Q: What does ML-r²SCAN+U and HSE06 give for Na6NiO4 (#36)?
A: The high-frequency relative permittivity is 2.88.

Q: What does ML-hybrid DFT (HSE06) give for Li3NbS4 (#141)?
A: The estimated band-gap energy is 2.15 eV.

Q: What does ML-DFT (r2SCAN) give for an amorphous SiO2/HfO2 gate stack with 75% Sc–25% Y oxide dipole layer (remark: a learned potential made the glass; this method failed a lab check; the HfO2 is largely crystalline)?
A: The Vt shift is -0.188 V.

Task: estimate the ML-RPBE result for the (100) facet of LaMg4Zn2 (#136).
Answer: ΔE_ads(OH) at the RPBE level -1.80 eV

Task: estimate the ML-r²SCAN with HSE06 band edges result for a fluorine vacancy in YAg3F6 (#167) (remark: further charges may be stable).
Answer: acceptor level (0/−) above Ev 2.93 eV

Q: What does ML-r²SCAN+U+rVV10 give for the (10-1) surface of Co(IO3)2 (P21)?
A: The IP is 6.62 eV.

Task: estimate the ML-r²SCAN+rVV10 with HSE06 band edges result for the Ce (001)/baddeleyite-structured HfO2 (001) interface.
Answer: n-SBH 1.12 eV

Q: What does ML-r²SCAN+rVV10 with HSE06 band edges give for selenium-site bismuth in PbSe2 (#205) (in the growth that favours it most) (remark: further charges may be stable)?
A: The midgap formation energy is 0.37 eV.

Task: estimate the ML-r²SCAN+rVV10 result for Pr2Co2I (#194) (remark: 4f levels left out).
Answer: estimated band-gap energy 0.00 eV

Task: estimate the ML-DFT (r2SCAN) result for KAuF4 (#140).
Answer: high-frequency relative permittivity 2.30

Q: What does ML-r²SCAN+D4 give for the (0001) facet of Bi2GeS4 (#166)?
A: The IP is 6.30 eV.

Task: estimate the ML-DFT (r2SCAN) result for a neutral O vacancy in RhP3O9 (P-1) (O-rich).
Answer: formation enthalpy 3.51 eV

Task: estimate the ML-DFT (r2SCAN) result for a Ni3Sn4 contact on diamond (111).
Answer: interfacial energy γ 3.67 J/m2

Task: estimate the ML model of a dielectric-dependent hybrid + spin-orbit coupling result for a β-Ga1.75In0.25O3/β-AlGa0.75In0.25O3 heterostructure, coherently strained to (001)-oriented β-Al0.25Ga1.75O3 (remark: this method failed a lab check).
Answer: conduction-band edge of β-AlIn0.25Ga0.75O3 above that of β-In0.25Ga1.75O3 0.71 eV

Task: estimate the ML-DFT (r2SCAN) result for Mo5Zn3 (#140).
Answer: average linear thermal expansion coefficient at 300 K 8.1 ppm/K

Task: estimate the ML-DFT (r2SCAN) result for KAgTa2Si4O14 (P21).
Answer: formation energy from the elements -2.83 eV atom⁻¹

Task: estimate the ML-DFT (r2SCAN) result for non-crystalline Sn17.4Zn12.4Mg11.6O58.7 (remark: a learned potential made the glass).
Answer: static relative permittivity εr 13.6

Q: What does ML-r²SCAN+U give for LaTiSbO6 (#149) (remark: without LO-TO splitting)?
A: The maximum zone-center phonon frequency (no LO-TO splitting) is 689 cm-1.

Q: What does ML-r²SCAN+rVV10 with HSE06 band edges give for aluminum-site magnesium in CdAlSbS (#160) (remark: further charges may be stable)?
A: The acceptor level (0/−) above Ev is 0.08 eV.

Q: What does ML-DD-RSH-CAM give for Cd vacancy in Fe2CdGeTe2S2 (Fmm2) (remark: further charges may be stable)?
A: The acceptor level (0/−) above Ev is 0.26 eV.

Task: estimate the ML-r²SCAN+rVV10 result for the trigonal ZrTe2 (0001)/rhombohedral NaHF2 (01-12) interface (remark: this method failed a lab check).
Answer: ideal work of separation 0.18 J/m2

Task: estimate the ML-DFT (r2SCAN) result for CsBaIrH6 (#216).
Answer: effective mass of holes 32.4 m0

Q: What does ML-HSE06 + spin-orbit coupling give for an InAs/Cd0.6875Hg0.3125Se heterostructure, coherently strained to (001)-oriented Hg0.6875Cd0.3125Se (remark: this method failed a lab check)?
A: The conduction-band edge of Hg0.3125Cd0.6875Se above that of InAs is 0.00 eV.

Task: estimate the ML-r²SCAN+U result for the (11-1) facet of CuSiO2 (#14).
Answer: surface energy per unit area 0.72 J/m2

Q: What does ML-DD-RSH-CAM give for H vacancy in Sr6H7NO2S (Pc) (remark: further charges may be stable)?
A: The donor level (+/0) above Ev is 3.57 eV.

Q: What does ML-DFT (r2SCAN) give for BaRa2Mg3Ti3O12 (#1)?
A: The electron effective mass m* is 2.57 m0.

Q: What does ML-DFT (r2SCAN) give for Mg2Ag5Zn (Pbam)?
A: The plasma energy ħω_p is 7.78 eV.

Task: estimate the ML-DFT (r2SCAN) result for Sr2PdZn2 (#38).
Answer: plasma energy ħω_p 3.91 eV

Q: What does ML-DFT (r2SCAN) give for Ba8Y2Ga2Pd6Au (I-4)?
A: The estimated band-gap energy is 0.00 eV.

Q: What does ML-r²SCAN+rVV10 give for Ir6O11S2 (#63)?
A: The estimated band-gap energy is 0.00 eV.

Task: estimate the ML-r²SCAN+rVV10 result for the (112) facet of FeRuS2 (#115).
Answer: work function 5.00 eV

Q: What does ML-DFT (r2SCAN) give for Ti12MnCo24Os2C18 (Pmmn)?
A: The G is 148 GPa.